| compound | theory | remark | formation energy relative to the pure elements [eV per atom] |
|---|---|---|---|
| amorphous P–Te–Se (11 at.% P, 34 at.% Te and 55 at.% Se) | ML-r2SCAN+rVV10 | a learned potential made the glass | 0.08 |
| amorphous ZrGeTaOx (Zr:Ge:Ta = 91:5:4) | ML-r2SCAN+rVV10 | a learned potential made the glass | -3.54 |